At the ML-HSE06 hybrid DFT level, YbMn6Ge6 (space group R-3m) shows a predicted band gap of 0.00 eV.
At the ML-G0W0 with spin-orbit coupling level, Tl2YSb4O12Cl (space group #148) shows a predicted band gap of 3.50 eV.
At the ML-HSE06 hybrid DFT level, CaSnGeO5 (space group #2) shows a predicted band gap of 4.49 eV.
At the ML-G0W0 with spin-orbit coupling level, Mg3TeSe2 (space group #71) shows a predicted band gap of 2.34 eV.